Machine-learning estimates, not calculations

Formula, Space group, System, Functional, Remark, Result
polar orthorhombic HfO2, -, B on Hf's site next to Mn on Hf's site, surrogate HSE06, shallow levels aren't counted, "-5/-6 level, VBM-referenced 6 eV"
diamond cubic Si, -, one Na atom in an interstitial position next to the Cu_i defect, ML-predicted HSE06, shallow levels aren't counted, ε(+1/0) above the valence band maximum 0.95 eV
α-Al2O3, -, interstitial Li directly beside the Al vacancy, ML-predicted HSE06, shallow levels aren't counted, transition level for 0/-1 relative to the VBM 1.29 eV
wurtzite GaN, -, As_Ga-V_N complex, ML-HSE06, shallow levels aren't counted, transition level above valence band (+2/+1) 1.53 eV
HfZrO4, Pc, "substitutional Ge on the Zr sublattice paired with La at a Hf site, an ordered alloy", ML-predicted HSE06, shallow levels aren't counted, (+1/0) level measured from the valence band maximum 0.67 eV
4H-SiC, -, Se on Si's site next to interstitial K, estimated HSE06, shallow levels aren't counted, (0/-1) level measured from the valence band maximum 3.07 eV
wurtzite AlN, -, extra C atom between lattice sites with interstitial Cr as its nearest neighbour, ML-predicted HSE06, shallow levels aren't counted, transition level above valence band (+4/+3) 0.35 eV
α-quartz SiO2, -, complex of As on the Si site and a Cu interstitial, ML-estimated HSE06, shallow levels aren't counted, (+3/+2) level measured from the valence band maximum 0.39 eV
monoclinic ZrO2, -, C occupying one Zr site directly beside substitutional Ge on the Zr site, ML-predicted HSE06, shallow levels aren't counted, +2/+1 level relative to the VBM 0.54 eV
β-Si3N4, -, Ag_Si substitution next to a Li atom at an interstitial site, estimated HSE06, shallow levels aren't counted, thermodynamic -1/-2 level above the valence band 2.2 eV